ML-r2SCAN+rVV10 with HSE06 band edges predicts that a vacant chlorine site (Va_{Cl}) in rhombohedral NaCaCl3 (sodium calcium chloride) (space group R-3, No. 148) (at the chemical potential limit most favorable to the defect) (remark: further charges may be stable) has an energy of defect formation with the Fermi level at the gap centre of -0.20 eV. ML-r2SCAN+rVV10 gives orthorhombic NaKCd2Al2F12 (space group Amm2, No. 38) an estimated electronic band gap of 5.51 eV. ML-HSE06 on a learned potential's paths predicts that oxygen vacancy hopping in monoclinic Zn2InVO6 (zinc indium vanadium oxide) (space group C2/c, No. 15) (ion charge: -2, path: the easiest) has a diffusion barrier of 0.78 eV. ML-HSEsol gives orthorhombic KCdBr5 (potassium cadmium bromide) (space group Pnma, No. 62) an estimated electronic band gap of 2.81 eV. ML-r2SCAN+rVV10 gives Ru(0001) on Ti-terminated Ti2AlN(0001) (211 MAX structure) (remark: this method failed a lab check) a reversible work per unit area to separate the interface into two free surfaces of 6.09 J/m2. ML-r2SCAN+rVV10 with HSE06 band edges gives P4/mmm TiAl(110) on R-3m LaCuO2(01-12) (remark: this method failed a lab check) a Φ_Bn of 1.16 eV. ML-r2SCAN+U predicts that triclinic YMnAg4O6 (yttrium manganese silver oxide) (space group P-1, No. 2) has a free-carrier plasma frequency of 1.37 eV. ML-DFT-r2SCAN predicts that a (210) slab of orthorhombic Fe10MoWC8 (iron molybdenum tungsten carbide) (space group Pmn21, No. 31) has a specific surface energy of 1.97 J/m2. ML-DFT-r2SCAN predicts that ZrAl3/β-Ga2O3(100) has an interface energy per unit area of -2.31 J/m2. ML-DFT-r2SCAN gives trigonal Mg3Ge2O5(OH)4 (space group P31m, No. 157) a formation energy per atom of -1.99 eV/atom. ML-DFT-r2SCAN gives a (211) slab of cubic Ti3CrC (titanium chromium carbide) (space group Pm-3m, No. 221) an electron work function of 3.51 eV. ML-DFT-HSE06 predicts that triclinic KLi3SiN4O14 (space group P-1, No. 2) has an estimated electronic band gap of 5.45 eV. ML-r2SCAN with HSE06 band edges predicts that a silver antisite on the magnesium site (Ag_{Mg}) in monoclinic MgInAgHgS4 (space group P21, No. 4) (remark: further charges may be stable) has an acceptor ionization energy (0/-) of 0.60 eV. ML-DFT-r2SCAN predicts that trigonal intermetallic Sr6Rh2Pd (space group P-31m, No. 162) has a free-carrier plasma frequency of 2.39 eV. ML-DFT-HSE06 gives Rb6Sc6Be8O19 (space group P-1) an estimated electronic band gap of 1.52 eV. ML-DFT-PBEsol predicts that a neutral N vacancy in ScTi3N2 (space group Amm2) (N-rich) has an E_f of 4.43 eV. ML-r2SCAN and r2SCAN+rVV10 gives cubic Cd3SrS4 (cadmium strontium sulfide) (space group P-43m, No. 215) an ion-clamped dielectric constant of 4.82. ML-r2SCAN+rVV10 with HSE06 band edges predicts that a film of MgWO4(110) [P2/c] on HfZrO4(001) [P-1] [baddeleyite (001)] has a ΔE_v (MgWO4 relative to HfZrO4) of -0.55 eV. ML-DFT-r2SCAN gives Mg26SnO27 (space group F-43m) a r2SCAN-calculated ε_inf of 3.20. ML-r2SCAN with HSE06 band edges predicts that Si on Sb's site in SbO(PO4) (space group P212121) (remark: further charges may be stable) has an acceptor ionization energy (0/-) of 1.95 eV. ML-r2SCAN+rVV10 predicts that RuAl(110) on WSi-terminated W5Si3(110) (W5Si3 structure) (remark: this method failed a lab check) has a reversible work per unit area to separate the interface into two free surfaces of 4.66 J/m2. ML-DFT-r2SCAN predicts that the (001) tetragonal OIr2 surface (space group I4/mmm, No. 139) has an electron work function of 5.65 eV. ML-DFT-r2SCAN predicts that non-crystalline In-Zn-Sn-W-O (cation ratio In:Zn:Sn:W = 35:32:17:16) (remark: a learned potential made the glass) has a static dielectric constant of 15.8. ML-DFT-r2SCAN gives amorphous SiO2/HfO2 with an oxide layer of 75% Nd and 25% Lu (remark: a learned potential made the glass; this method failed a lab check; the HfO2 is largely crystalline) a ΔV_th of -0.497 V. ML-r2SCAN+rVV10 predicts that monolayer GaTe on ZrSiSe has a work per unit area to rigidly separate the interface of 0.28 J/m2. ML-r2SCAN+rVV10 gives non-crystalline Si-Al-Ti-B-O (cation ratio Si:Al:Ti:B = 66:15:12:7) (remark: a learned potential made the glass) an E_form of -2.99 eV/atom. ML-DFT-r2SCAN gives a (0001) slab of rhombohedral Zn4P3 (zinc phosphide) (space group R-3m, No. 166) a specific surface energy of 0.41 J/m2. ML-r2SCAN+rVV10 with HSE06 band edges gives As(01-12)/1L-PdS2 (remark: this method failed a lab check) a Φ_Bn of 0.58 eV. ML-RPBE gives the (100) monoclinic intermetallic MnFe2Ga3 surface (space group C2, No. 5) a RPBE adsorption energy of Cl of -0.93 eV. ML-r2SCAN+rVV10 with HSE06 band edges gives W(100)/1L-GaTe (remark: this method failed a lab check) a Φ_Bn of 1.20 eV. ML-evGW0 predicts that triclinic Ca2BiYMg2Ta2O12 (space group P1, No. 1) has an estimated electronic band gap of 5.61 eV. ML-DFT-r2SCAN predicts that monoclinic Zn3Si8P14 (space group P21/c, No. 14) has an ion-clamped dielectric constant of 10.5.